Estimated by a model fitted to DFT

| Crystal | Functional | Remark | Ideal work of separation [J/m^2] |
|---|---|---|---|
| cubic TiN(100) on top of hexagonal K3Sb(10-11) | ML-estimated r²SCAN+rVV10 | this method failed a lab check: work of separation | 0.35 |
| L12 VIr3(110) on top of L12 HfIr3(111) | ML-estimated r²SCAN+rVV10 | - | 4.88 |
| cubic LaMg2(100) on top of hexagonal LaGa2(10-12) | ML-estimated r²SCAN+rVV10 | - | 2.07 |
| hexagonal ZnS(0001)A [4H polytype] on top of trigonal SnSe2(0001) | ML-estimated r²SCAN+rVV10 | - | 0.23 |
| tetragonal Y2BiO2(101) on top of monoclinic TaSe3(001) | ML-estimated r²SCAN+rVV10 | - | 0.97 |
| Fddd TiGe2(001) on I41/amd Sn(100) | ML-estimated r²SCAN+rVV10 | - | 1.4 |
| tetragonal BaO2(001) on top of tetragonal KN3(001) | ML-estimated r²SCAN+rVV10 | - | 0.37 |
| Pt3Sn(111)/Sc-ended ScB2(0001) stack | ML-estimated r²SCAN+rVV10 | this method has passed no lab check, and failed one on pairs that react | 4.34 |
| orthorhombic ScSi(001) on top of trigonal Ni2In3(0001) | ML-estimated r²SCAN+rVV10 | - | 2.12 |
| rhombohedral As(0001) on top of hexagonal InGaO3(0001) | ML-estimated r²SCAN+rVV10 | this method failed a lab check: work of separation | 0.36 |
| MoSi2-type TaNi2(112) on top of trigonal PtS2(0001) | ML-estimated r²SCAN+rVV10 | this method failed a lab check: work of separation | 2.07 |
| P21/m TaSe3(001) on P-3m1 Pr2O2S(0001) | ML-estimated r²SCAN+rVV10 | this method failed a lab check: work of separation | 0.66 |
| tetragonal NdOBr(001) on top of stannite Ag2ZnSnS4(001) | ML-estimated r²SCAN+rVV10 | - | 0.36 |
| PbFCl-type CaHBr(001) on top of tetragonal Ba2CaWO6(110) | ML-estimated r²SCAN+rVV10 | - | 0.31 |
| zircon-type CaCrO4(100) on top of monoclinic LuNbO4(22-1) | ML-estimated r²SCAN+rVV10 | - | 1.08 |
| Cmcm HfGe2(010) on Fm-3m NaH(100) | ML-estimated r²SCAN+rVV10 | this method failed a lab check: work of separation | 0.86 |